Surrogate-model predictions

| formula | theory | remark | ideal work of separation [J m⁻²] |
|---|---|---|---|
| BaMoO₄(101) covered by IrF₃(011̄2) | estimated r2SCAN+rVV10 | - | 0.48 |
| R-3c Ni3C(11-23) on P42/nmc ZrO2(001) | estimated r2SCAN+rVV10 | this method failed a lab check: work of separation | 1.61 |
| YB₂(101̄1) covered by RuB₂(110) | estimated r2SCAN+rVV10 | - | 3.36 |
| P63/mmc Os(10-10) on Pnma BaCu2Se2(100) | estimated r2SCAN+rVV10 | this method failed a lab check: work of separation | 2.69 |
| Pnnm CuSe2(101) on Pm-3m PdCu3(111) | estimated r2SCAN+rVV10 | - | 1.75 |
| LiC(101) covered by trigonal La₂O₃(0001) | estimated r2SCAN+rVV10 | - | 0.61 |
| P21/m TaSe3(10-2) on Fd-3m C(100) | estimated r2SCAN+rVV10 | this method failed a lab check: work of separation | 2.16 |
| Cu₃TaTe₄(100) covered by GaAs(100) | estimated r2SCAN+rVV10 | - | 0.84 |
| Fd-3m La2Zr2O7(110) on R-3m RbHoO2(10-14) | estimated r2SCAN+rVV10 | - | 0.89 |
| interface between Zr(0001) and Fe2P-type Pd₂Si(101̄1) | estimated r2SCAN+rVV10 | this method has passed no lab check, and failed one on pairs that react | 3.79 |
| Hf(0001) covered by HgPo(110) | estimated r2SCAN+rVV10 | - | 2.77 |
| Fm-3m AgBr(110) on R3c BiFeO3(11-20) | estimated r2SCAN+rVV10 | - | 1.02 |